All values below are estimates from a machine-learned model of what the named method would give, not calculations or measurements. Some random noise has been added.

This section concerns an interstitial Cl atom where LaC2 (relaxed from COD 4124622) meets Si(001) (remark: an idealized interface), whose solute segregation energy (energy with the dopant at its preferred interface site less that with it in the semiconductor) in ML-r2SCAN is about -5.9 eV.
If ML-r2SCAN is used for Zn at an interstitial site at the plane of contact between Hf2Si and SiGe(001) (remark: an idealized interface), the resulting minimum segregation energy (interface minus semiconductor interior, at the most favourable site) is about -2.4 eV.
For a system consisting of a substitutional Zn atom at the interface of Si(111) with an overlayer of Au (remark: an idealized interface), the ML-r2SCAN interface segregation energy (lowest-energy interface site minus semiconductor bulk site) is -0.9 eV.
Note that the ML-r2SCAN interfacial segregation energy for interstitial Cu at the interface that Ge(111) forms with Cr3Ge (remark: an idealized interface) is -1.63 eV.
The ML-r2SCAN number for the bulk-to-interface segregation energy of an interface between HfRu (relaxed from COD 1538250) and Si(001) containing the Te-on-Si substitution (remark: an idealized interface) is about -1.54 eV.
Our ML-r2SCAN estimate of the best-site segregation energy for Yb on Ge(111) with one Zr atom in an interstitial position at the interface (remark: an idealized interface) is about -1.3 eV.
Q: What is the ML-r2SCAN solute segregation energy (energy with the dopant at its preferred interface site less that with it in the semiconductor) for Au at an interstitial site at the interface between AuSn (relaxed from COD 1510301) and Si(110) (remark: an idealized interface)? A: about -2.7 eV.
Checked the ML-r2SCAN segregation energy (minimum dopant energy over interface sites minus its energy within the semiconductor) for the ZrW2/Si(111) heterointerface hosting the Al_Si substitutional defect (remark: an idealized interface) and got about -1.0 eV.
ML-r2SCAN segregation energy (energy change on moving the dopant from inside the semiconductor to its most stable interface site) for the Au_i defect at the interface of CaAl2 (relaxed from COD 1010450) on Si(111) (remark: an idealized interface): -2.2 eV.
Note on the Cr interstitial at the boundary between Ge(110) and a film of In (body-centred tetragonal) (remark: an idealized interface): interface segregation energy (referenced to the dopant inside the semiconductor, negative if the best interface site attracts it) with ML-r2SCAN is about -2.43 eV.
The ML-r2SCAN value of the interface segregation energy (lowest-energy interface site minus semiconductor bulk site) for the TaRh3/SiGe(001) heterointerface hosting an interstitial Mn atom (remark: an idealized interface) is -1.8 eV.
Property: best-site segregation energy (interface minus semiconductor interior); system: S substituting for Si at the interface of Ca2N on Si(111) (remark: an idealized interface); ML-r2SCAN value: -2.8 eV.
